README: all listed values are machine-learned estimates of what the stated method would give and should not be cited as calculations or measurements. Some random noise has been added.

The estimated r2SCAN prediction for the minimum segregation energy (interface minus semiconductor interior, at the most favourable site) of interstitial Fe in the interfacial region of amorphous Ta0.8B0.2O2.3/Si3Ge(001) (remark: an idealized interface; a learned potential made the glass) is 0.4 eV.
The estimated r2SCAN data give the solute segregation energy (energy with the dopant at its preferred interface site less that with it in the semiconductor) for B at an interstitial site at the buried interface of Lu5Si3 (relaxed from COD 7222809)-covered Ge(001) (remark: an idealized interface) as -3.0 eV.
With the estimated r2SCAN functional, the interfacial dopant segregation energy for Be substituting for Si where CuS2 meets Si(110) (remark: an idealized interface) works out to -0.9 eV.
In the case of B occupying one Si site at the buried interface of amorphous Ti0.8B0.2O1.63N0.18-covered SiGe(001) (remark: an idealized interface; a learned potential made the glass), the dopant segregation energy (best interface site relative to the semiconductor interior, negative if the interface is preferred) from estimated r2SCAN is about -0.4 eV.
Q: What is the estimated r2SCAN segregation energy (energy change on moving the dopant from inside the semiconductor to its most stable interface site) for the Pd interstitial at the interface of ScB12 (relaxed from COD 1511397) on Si(001) (remark: an idealized interface)? A: -1.98 eV.
Estimated r2SCAN predicts the interfacial segregation energy (energy at the preferred interface site, taking the semiconductor interior as zero) for the ScNi2Ga (relaxed from COD 1523490)/Si(111) interface with Nb at an interstitial site (remark: an idealized interface) to be about -1.8 eV.
Based on estimated r2SCAN, the segregation energy (best interface site versus semiconductor bulk, negative values favour pile-up) for substitutional Bi at the Ge(001) face beneath a layer of Ni2Si (remark: an idealized interface) is estimated at about -1.1 eV.
Method: estimated r2SCAN; property: interfacial segregation energy; structure: Pb on Si(111) with interstitial Nb at the interface (remark: an idealized interface); value: -1.1 eV.
For a system consisting of an extra Pd atom between lattice sites at the Si(001) face beneath a layer of amorphous In0.8Nb0.2O1.7 (remark: an idealized interface; a learned potential made the glass), the estimated r2SCAN segregation energy (negative when the best interface site is more stable than a site inside the semiconductor) is -1.90 eV.
Note that the estimated r2SCAN segregation energy (negative when the best interface site is more stable than a site inside the semiconductor) for an interface between Sc3Si5 and SiGe(110) containing substitutional Be (remark: an idealized interface) is about -1.3 eV.
Next is vanadium at an interstitial site at an interface site in the Ca5Si3/Ge(111) stack (remark: an idealized interface), where estimated r2SCAN puts the dopant segregation energy at -1.54 eV.
If estimated r2SCAN is used for C substituting for Si at the interface of CuAl on Si(110) (remark: an idealized interface), the resulting segregation energy (energy change on moving the dopant from inside the semiconductor to its most stable interface site) is -0.9 eV.
Density functional theory with estimated r2SCAN puts the segregation energy (best interface site versus semiconductor bulk, negative values favour pile-up) for an extra W atom between lattice sites sitting between the YGa6 (relaxed from COD 1523759) film and the Si(001) surface (remark: an idealized interface) at -1.3 eV.
Going by estimated r2SCAN, the segregation energy per dopant atom for the Au interstitial at an interface site in the Ta2B/Si(111) stack (remark: an idealized interface) should be -2.49 eV.
Estimated r2SCAN puts the dopant segregation energy (best interface site relative to the semiconductor interior, negative if the interface is preferred) for the S-on-Si substitution at the interface between amorphous Al2O3 and Si(001) (remark: an idealized interface; a learned potential made the glass) at -2.6 eV.
Checked the estimated r2SCAN dopant segregation energy (best interface site relative to the semiconductor interior, negative if the interface is preferred) for Al substituting for Ge at the interface of GdSi2 (ThSi2 type) on Ge(001) (remark: an idealized interface) and got -1.2 eV.
Modelling the Nb interstitial at the SiGe(001) face beneath a layer of W (remark: an idealized interface) with estimated r2SCAN, one finds that the interfacial dopant segregation energy is about -2.53 eV.
Turning to interstitial Ni in the interfacial region of amorphous La2O3/Ge(001) (remark: an idealized interface; a learned potential made the glass), the estimated r2SCAN solute segregation energy (energy with the dopant at its preferred interface site less that with it in the semiconductor) amounts to -0.8 eV.
